# Properties predicted by machine learning for known or invented materials (not simulated directly)

* MgS₀.₂₅Te₀.₇₅/InSb heterojunction (substrate: In₀.₆₈₇₅Al₀.₃₁₂₅Sb(001)): ML-HSE06+SOC (remark: this method failed a lab check) conduction band step from MgS₀.₂₅Te₀.₇₅ to InSb -1.02 eV
* Cr₂W₂S₉ (chromium tungsten sulfide) (Pmmn): ML-HSE predicted band-gap energy 1.19 eV